According to ML-r2SCAN+rVV10, Rh(111) on an A-type sesquioxide-type La2O3(0001) substrate (remark: this method failed a lab check) has a W_sep of 1.36 J/m².

At the ML-r2SCAN+rVV10 level, Al(001) on BaWO4(101) (scheelite structure) (remark: this method failed a lab check) shows a W_sep of 0.49 J/m².